ML estimates for real and hypothetical materials (not calculations)

When P63/mmc Ta2AlC(0001) on P63/mmc C(0001), fit 2 is calculated with ML-r2SCAN+rVV10 (remark: this method failed a lab check), the work of separation is 1.57 J/m².
We ran ML-r2SCAN+rVV10 on a monoclinic TaSb2 (10-1)/cubic SrO (100) stack (remark: this method failed a lab check) and found that its work of separation is 0.47 J/m².
We ran ML-r2SCAN+rVV10 on a rutile RuO2 (110)/rhombohedral GeSb2Te4 (0001) stack (remark: this method failed a lab check) and found that its work of separation is 0.56 J/m².
We ran ML-r2SCAN+rVV10 on a hexagonal TaB2 (10-12)/orthorhombic TiSi (110) stack (remark: this method failed a lab check) and found that its work of separation is 3.42 J/m².
When a cubic BeSe (110)/rock-salt InTe (111) stack is calculated with ML-r2SCAN+rVV10 (remark: this method failed a lab check), the work of separation is 0.33 J/m².
We ran ML-r2SCAN+rVV10 on an anti-Ruddlesden-Popper Ca4P2O (001)/orthorhombic TiSi (001) stack (remark: this method failed a lab check) and found that its work of separation is 1.31 J/m².
When a hexagonal Mg (10-11)/cubic Ti2C (100) stack is calculated with ML-r2SCAN+rVV10 (remark: this method failed a lab check), the work of separation is 2.05 J/m².
When a cubic LuMg (110)/ferroelectric orthorhombic ZrO2 (100) stack is calculated with ML-r2SCAN+rVV10 (remark: this method failed a lab check), the work of separation is 2.44 J/m².
When a rhombohedral Pd20Te7 (01-12)/tetragonal BaTiO3 (100) stack is calculated with ML-r2SCAN+rVV10 (remark: this method failed a lab check), the work of separation is 1.00 J/m².
We ran ML-r2SCAN+rVV10 on an orthorhombic V6Si5 (010)/cubic PrN (100) stack (remark: this method failed a lab check) and found that its work of separation is 2.10 J/m².
When an orthorhombic Cr3C2 (001)/monoclinic As2Se3 (010) stack is calculated with ML-r2SCAN+rVV10 (remark: this method failed a lab check), the work of separation is 2.38 J/m².
When P-31m CdAs2O6(10-11) on P-4m2 HgCdTe2(100) [zincblende (110)] is calculated with ML-r2SCAN+rVV10 (remark: this method failed a lab check), the work of separation is 0.48 J/m².